Values estimated by a neural network for known or invented materials

## YNi$_3$ on a GaN(10-10) substrate
ML-r2SCAN meta-GGA results
interfacial energy γ: 0.7 J/m^2